Predictions of a model fitted to DFT:

glassy Ni–Ge–Te (16 at.% Ni, 25 at.% Ge and 59 at.% Te) by ML-r2SCAN+rVV10 (remark: a learned potential made the glass) => formation energy E_f -0.02 eV per atom
melt-quenched amorphous Ni–Au–P (46 at.% Ni, 37 at.% Au and 17 at.% P) by ML-DFT-r2SCAN (remark: a learned potential made the glass) => formation energy E_f -0.12 eV per atom
amorphous La oxynitride with 82% N by ML-r2SCAN+rVV10 (remark: a learned potential made the glass) => formation energy E_f -1.86 eV per atom
glassy Ge–As–Se (38 at.% Ge, 5 at.% As and 57 at.% Se) by ML-r2SCAN+rVV10 (remark: a learned potential made the glass) => formation energy E_f -0.15 eV per atom
amorphous Hf65Zr18Al17 oxide by ML-r2SCAN+rVV10 (remark: a learned potential made the glass) => formation energy E_f -3.64 eV per atom
amorphous Ca37La28Ti35 by ML-DFT-r2SCAN (remark: a learned potential made the glass) => formation energy E_f 0.25 eV per atom
melt-quenched amorphous Fe–Ti–B (60 at.% Fe, 11 at.% Ti and 29 at.% B) by ML-DFT-r2SCAN (remark: a learned potential made the glass) => formation energy E_f -0.09 eV per atom
glassy PbTeLaOx (Pb:Te:La = 47:36:17) by ML-r2SCAN+rVV10 (remark: a learned potential made the glass) => formation energy E_f -1.67 eV per atom